Formula  Space group  Case  Theory  Result
SrFe4O7  No. 176  (10-10) surface  an ML model of the study of adsorption in HSE06+D4 (starting from r²SCAN's structures)  adsorption energy of CO by HSE06+D4 -0.70 eV
LaPt2Al2  P4/nmm  (112) surface  an ML model of the study of adsorption in HSE06+D4 (starting from r²SCAN's structures)  adsorption energy of O by HSE06+D4 -2.15 eV
Te18Pd2PtRh6  P-3  (1-20) surface  ML-RPBE  adsorption energy of H by RPBE -0.07 eV
Na6La3Ga7Hg3Rh4  Amm2  (100) surface  an ML model of the study of adsorption in HSE06+D4 (starting from r²SCAN's structures)  adsorption energy of H by HSE06+D4 -0.52 eV
Hf3Mn2Si3  No. 63  (0 1 0) surface  ML-DFT-r2SCAN  adsorption energy of H by r2SCAN -0.66 eV
Sr2OsO4  No. 142  (0 0 1) surface  an ML model of the study of adsorption in HSE06+D4 (starting from r²SCAN+rVV10's structures)  adsorption energy of CO by HSE06+D4 -0.92 eV
KTiW3Si8N16  No. 156  (10-12) surface  ML-RPBE  adsorption energy of CO by RPBE -1.30 eV
CrCuAu6  No. 2  (-1 2 1) surface  an ML model of the study of adsorption in HSE06 (starting from r²SCAN's structures)  adsorption energy of S by HSE06 -0.84 eV
TiFe3P3C  Cmmm  (131) surface  ML-RPBE  adsorption energy of H by RPBE -0.38 eV
Au2ZnGeSe3S  No. 8  (1 0 0) surface  an ML model of the study of adsorption in HSE06 (starting from r²SCAN's structures)  adsorption energy of O by HSE06 1.97 eV
Zn5SnS6  C2/m  (401) surface  an ML model of the study of adsorption in HSE06+D4 (starting from r²SCAN's structures)  adsorption energy of S by HSE06+D4 0.43 eV
FeRhSb2  No. 26  (1 1 0) surface  ML-DFT-r2SCAN  adsorption energy of NH2 by r2SCAN -0.11 eV